Crystal & Theory & n-type Schottky barrier [eV] \\
\hline
CuPd(110) on top of lithium metasilicate-structured lithium metasilicate (100) & ML-r2SCAN+rVV10 with HSE06 band edges & 3.69 \\
platinum(111) on top of germanium dioxide (0001) (quartz type) & ML-r2SCAN+rVV10 with HSE06 band edges & 1.16 \\
gallium(010) on top of scheelite-structured YLF(112) & ML-r2SCAN+rVV10 with HSE06 band edges & 4.12 \\
aluminum(111) on top of wolframite-structured magnesium tungstate (010) & ML-r2SCAN+rVV10 with HSE06 band edges & 0.39 \\
cerium(001) on top of fluorite-structured thorium dioxide (111) & ML-r2SCAN+rVV10 with HSE06 band edges & 1.37 \\
Cr(110) on BaO(001) (rock salt structure) & ML-r2SCAN+rVV10 with HSE06 band edges & 0.50 \\
zinc(0001) on top of rock salt-structured calcium oxide (110) & ML-r2SCAN+rVV10 with HSE06 band edges & 1.87 \\
titanium(0001) on top of Li-terminated γ-LiAlO2-structured lithium aluminate (101) & ML-r2SCAN+rVV10 with HSE06 band edges & 1.41 \\
Os(0001) on GaN(11−20) (wurtzite structure) & ML-r2SCAN+rVV10 with HSE06 band edges & 1.37 \\
lead(111) on top of scheelite-structured YLF(101) & ML-r2SCAN+rVV10 with HSE06 band edges & 3.83 \\
ruthenium(0001) on top of boron nitride (110) (zinc blende type) & ML-r2SCAN+rVV10 with HSE06 band edges & 3.23 \\
Bi(0001) on YAlO3(100) (orthorhombic perovskite structure) & ML-r2SCAN+rVV10 with HSE06 band edges & 3.62 \\
CuPd(110) on top of wolframite-structured indium tantalate (010) & ML-r2SCAN+rVV10 with HSE06 band edges & 2.20 \\
Ni(001) on LiTaO3(10−10) (lithium niobate structure) & ML-r2SCAN+rVV10 with HSE06 band edges & 1.47 \\
Al3Sc(111) on Hf-ended SrHfO3(010) (orthorhombic perovskite structure) & ML-r2SCAN+rVV10 with HSE06 band edges & 1.88 \\
aluminum(001) on top of germanium dioxide (110) (rutile type) & ML-r2SCAN+rVV10 with HSE06 band edges & 0.39 \\
chromium(110) on top of cubic perovskite-structured potassium tantalate (110) & ML-r2SCAN+rVV10 with HSE06 band edges & -0.35 \\
hafnium(0001) on top of B-type pentoxide-structured tantalum pentoxide (100) & ML-r2SCAN+rVV10 with HSE06 band edges & 0.73 \\
indium(101) on top of gallium oxide (100) (β-gallia type) & ML-r2SCAN+rVV10 with HSE06 band edges & 0.29 \\
copper(111) on top of rock salt-structured strontium oxide (110) & ML-r2SCAN+rVV10 with HSE06 band edges & 1.86 \\
AgMg(110) on NaF(110) (rock salt structure) & ML-r2SCAN+rVV10 with HSE06 band edges & 2.00 \\
tin(100) on top of thortveitite-structured yttrium disilicate (110) & ML-r2SCAN+rVV10 with HSE06 band edges & 2.50 \\
bismuth(0001) on top of Sr-terminated orthorhombic perovskite-structured strontium stannate (010) & ML-r2SCAN+rVV10 with HSE06 band edges & 1.27 \\
rhodium(001) on top of scheelite-structured YLF(112) & ML-r2SCAN+rVV10 with HSE06 band edges & 4.52 \\
Cu3Au(111) on YF3(001) (β-YF3 structure) & ML-r2SCAN+rVV10 with HSE06 band edges & 4.62 \\
potassium(110) on top of rhombohedral perovskite-structured lanthanum aluminate (11$\bar{2}$0) & ML-r2SCAN+rVV10 with HSE06 band edges & 0.52 \\
Pt(001) on LaAlO3(10−14) (rhombohedral perovskite structure) & ML-r2SCAN+rVV10 with HSE06 band edges & 2.37 \\
titanium(0001) on top of B-type pentoxide-structured niobium pentoxide (111) & ML-r2SCAN+rVV10 with HSE06 band edges & 0.33 \\
cobalt aluminide (110) on top of wurtzite-structured zinc oxide (10$\bar{1}$0) & ML-r2SCAN+rVV10 with HSE06 band edges & -0.05 \\
iridium(111) on top of rutile-structured magnesium fluoride (101) & ML-r2SCAN+rVV10 with HSE06 band edges & 4.03 \\
Al3Sc(111) on HfO2(001) (tetragonal zirconia structure) & ML-r2SCAN+rVV10 with HSE06 band edges & 1.48 \\
CuPd(110) on top of silicon carbide (11$\bar{2}$0) (4H type) & ML-r2SCAN+rVV10 with HSE06 band edges & 1.68 \\